# Estimates from a network trained on simulations for materials that may not exist (not first-principles results)

BaSr2SiGe2Se9 in Ama2 / ML-r2SCAN+rVV10 / minimum lattice thermal conductivity: 0.446 W/(m K)
Sr2Mg(AsO4)2 in R-3m / ML-r²SCAN / minimum lattice thermal conductivity: 1.22 W/(m K)
Zr-Ag-In compound Zr4AgIn3 in I4/mmm / ML-r²SCAN (remark: probably metallic, and in good metals electrons carry most of the heat) / minimum lattice thermal conductivity: 0.659 W/(m K)
BaSrLaWO6 in P-1 / ML-r2SCAN+U / minimum lattice thermal conductivity: 0.96 W/(m K)
VCoNi7P (vanadium cobalt nickel phosphide) in C222_1 / ML-r²SCAN (remark: probably metallic, and in good metals electrons carry most of the heat) / minimum lattice thermal conductivity: 1.45 W/(m K)
C12H12F3NO3S in P1 / ML-r2SCAN+rVV10 / minimum lattice thermal conductivity: 0.86 W/(m K)
La-Ti-Zn compound La3TiZn8 in R3m / ML-r²SCAN (remark: probably metallic, and in good metals electrons carry most of the heat) / minimum lattice thermal conductivity: 0.618 W/(m K)
Sc-Pt-Sn compound Sc2Pt2Sn in Immm / ML-r²SCAN (remark: probably metallic, and in good metals electrons carry most of the heat) / minimum lattice thermal conductivity: 0.626 W/(m K)
Ba9In14AgSb3P14 in P6_3/mmc / ML-r2SCAN+rVV10 / minimum lattice thermal conductivity: 0.519 W/(m K)
Li-Cu-Al compound Li5CuAl2 in R3m / ML-r²SCAN (remark: probably metallic, and in good metals electrons carry most of the heat) / minimum lattice thermal conductivity: 1.21 W/(m K)
Mg-Au-Al compound MgAu5Al2 in P4/mmm / ML-r²SCAN (remark: probably metallic, and in good metals electrons carry most of the heat) / minimum lattice thermal conductivity: 0.531 W/(m K)
Gd-Ag-Ga compound Gd3Ag6Ga2 in Im-3m / ML-r²SCAN (remark: probably metallic, and in good metals electrons carry most of the heat) / minimum lattice thermal conductivity: 0.545 W/(m K)